Surrogate-model predictions

With estimated HSE06 hybrid DFT, we obtain for the S-W pair (S_O–W_Ge) in rutile germanium dioxide (P4₂/mnm, tetragonal) a pairing energy for (S_O-W_Ge)²⁺ from S_O⁰ + W_Ge²⁺ (positive = bound) of 0.08 eV.